{"compound": "Cd2(SeO4)(OH)2", "space_group": "C2/c", "method": "ML-r²SCAN+SOC", "valence-band spin splitting [meV]": 0.0}
{"compound": "Fe₂NaKCl₈", "space_group": "P1, triclinic", "method": "ML-r²SCAN+U+rVV10", "energy separation to the next conduction band of the same spin [eV]": 0.0}